Estimated by a model fitted to DFT

Calculations on an As-on-In substitution adjacent to a F-on-P substitution in ZB InP with ML-HSE06 yield a binding energy E_b (energy released on pairing) for n-type limit, E_F = E_c of 1.53 eV.

Calculations on Ge on Cu's site next to Mo on Cu's site in Cu2O (space group Pn-3m) with surrogate HSE06 yield a binding energy E_b (energy released on pairing) for neutral pair from neutral constituents of 0.45 eV.

Calculations on an O-on-N substitution adjacent to a Zn-on-B substitution in cubic BN (space group F-43m) with ML-HSE06 yield a binding energy E_b (energy released on pairing) for O_N^{+} + Zn_B^{-} -> (O_N–Zn_B)^{0} of 1.86 eV.

With surrogate HSE06, we obtain for a substitutional P dopant adjacent to Cu in an interstitial position in cubic C (space group Fd-3m) a binding energy E_b (energy released on pairing) for E_F = E_v + E_g/2 of -0.61 eV.

With estimated HSE06, we obtain for a C-on-Ti substitution adjacent to N in an interstitial position in anatase TiO2 (remark: shallow levels aren't counted) a (0/-) acceptor level above the valence band of 2.65 eV.

Calculations on an Al-on-Sn substitution adjacent to a Mg-on-Sn substitution in rutile SnO2 (space group P42/mnm) with ML-estimated HSE06 (remark: shallow levels aren't counted) yield a (2-/3-) triple acceptor level above the valence band of 2.05 eV.

With estimated HSE06, we obtain for interstitial Cl next to interstitial Ga in wurtzite GaN (space group P63mc) a binding energy E_b (energy released on pairing) for Cl_i^{-} + Ga_i^{+} -> (Cl_i–Ga_i)^{0} of 1.29 eV.

Calculations on a Mo-on-Al substitution adjacent to a Ta-on-Al substitution in alpha-Al2O3 (space group R-3c) with ML-HSE06 (remark: shallow levels aren't counted) yield a (4+/3+) transition level above the valence band of 1.72 eV.

With ML-estimated HSE06, we obtain for Ge on Mg's site next to Te on O's site in MgO (space group Fm-3m) (remark: shallow levels aren't counted) a (0/-) acceptor level above the valence band of 5.92 eV.

With surrogate r2SCAN, we obtain for In interstitial migration in tetragonal SrTiO3 (space group I4/mcm) (q = +1) a migration barrier of 1.04 eV.

Calculations on a Sc-on-Si substitution adjacent to vanadium in an interstitial position in 4H-SiC (space group P63mc) with ML-HSE06 yield a binding energy E_b (energy released on pairing) for Sc_Si^{-} + vanadium_i^{+} -> (Sc_Si–vanadium_i)^{0} of 1.18 eV.

With estimated HSE06, we obtain for a Ca-on-Hf substitution adjacent to N in an interstitial position in monoclinic HfO2 (space group P21/c) (remark: shallow levels aren't counted) a (0/-) acceptor level above the valence band of 2.5 eV.

With ML-estimated HSE06, we obtain for a B-on-Al substitution adjacent to a Sb-on-Al substitution in 2H-AlN (remark: shallow levels aren't counted) a (0/2-) transition level below the conduction band of 0.32 eV.

With ML-predicted HSE06, we obtain for Cr interstitial migration in bulk 2H-WS2 (space group P63/mmc) (q = +2) a migration barrier of 1.08 eV.

Calculations on I on Te's site next to In on Cd's site in zinc-blende CdTe (space group F-43m) with ML-HSE06 yield a binding energy E_b (energy released on pairing) for I_Te^{+} + In_Cd^{+} -> (I_Te–In_Cd)^{2+} of -0.32 eV.

Calculations on a Si-on-Mo substitution adjacent to a Mo-site vacancy in 2H-MoS2 with estimated HSE06 yield a binding energy E_b (energy released on pairing) for neutral pair from neutral constituents of 1.18 eV.

With surrogate r2SCAN, we obtain for Ag interstitial migration in tetragonal ZrO2 (space group P42/nmc) (q = 0) a migration barrier of 1.27 eV.

Calculations on B on Si's site next to interstitial Na in beta-Si3N4 (space group P63/m) with ML-predicted HSE06 yield a binding energy E_b (energy released on pairing) for n-type limit, E_F = E_c of -0.03 eV.

With ML-estimated HSE06, we obtain for Fe in an interstitial position adjacent to N in an interstitial position in diamond cubic Si a binding energy E_b (energy released on pairing) for n-type limit, E_F = E_c of 1.17 eV.

With ML-predicted HSE06, we obtain for a Cd-on-Y substitution adjacent to a W-on-Y substitution in cubic Y2O3 (space group Ia-3) a binding energy E_b (energy released on pairing) for neutral pair from neutral constituents of 4.03 eV.

Calculations on a Ba-on-In substitution adjacent to a N-on-O substitution in bixbyite In2O3 with estimated HSE06 (remark: shallow levels aren't counted) yield a (3+/2+) triple donor level below the conduction band of 1.33 eV.

Calculations on an As-on-In substitution adjacent to an Y-on-Zn substitution in monoclinic InGaZnO4 (space group P2/m) (ordered arrangement of the alloy atoms) with surrogate HSE06 yield a binding energy E_b (energy released on pairing) for p-type limit, E_F = E_v of -0.34 eV.

With surrogate HSE06, we obtain for a F-on-As substitution adjacent to a Se-on-As substitution in ZB GaAs a binding energy E_b (energy released on pairing) for F_As^{2+} + Se_As^{+} -> (F_As–Se_As)^{3+} of -0.37 eV.

With estimated HSE06, we obtain for an I-on-O substitution adjacent to N in an interstitial position in alpha-quartz SiO2 (space group P3221) (remark: shallow levels aren't counted) a (2+/+) double donor level above the valence band of 1.22 eV.

Calculations on a N-on-O substitution adjacent to a Sn-on-Zn substitution in B4 ZnO with estimated HSE06 yield a binding energy E_b (energy released on pairing) for N_O^{-} + Sn_Zn^{2+} -> (N_O–Sn_Zn)^{+} of 1.81 eV.

Calculations on Ag on Ge's site next to Al on Ge's site in rutile GeO2 (space group P42/mnm) with ML-estimated HSE06 (remark: shallow levels aren't counted) yield a (-/2-) double acceptor level above the valence band of 1.36 eV.

With surrogate HSE06, we obtain for Si on Sb's site next to W on Ga's site in zinc-blende GaSb (space group F-43m) a binding energy E_b (energy released on pairing) for neutral pair from neutral constituents of 0.88 eV.

With ML-predicted HSE06, we obtain for Sn on Zn's site next to a vacancy of Zn in ZnTe (space group F-43m) (remark: shallow levels aren't counted) a (0/2-) transition level above the valence band of 1.54 eV.

Calculations on Cd on Si's site next to interstitial Cu in ZrSiO4 (space group I41/amd) with ML-estimated HSE06 yield a binding energy E_b (energy released on pairing) for Cd_Si^{2-} + Cu_i^{2+} -> (Cd_Si–Cu_i)^{0} of 2.19 eV.

Calculations on Ru interstitial migration in wurtzite BeO (space group P63mc) (q = +2) with ML-predicted r2SCAN yield a migration barrier of 2.51 eV.

With estimated HSE06, we obtain for vacancy-assisted diffusion of substitutional Ti on B sites in zinc-blende BAs (space group F-43m) (q = -4) a migration barrier of 3.81 eV.

Calculations on Hf on Al's site next to interstitial H in zinc-blende AlAs (space group F-43m) with surrogate HSE06 yield a binding energy E_b (energy released on pairing) for Hf_Al^{+} + H_i^{+} -> (Hf_Al–H_i)^{2+} of -0.21 eV.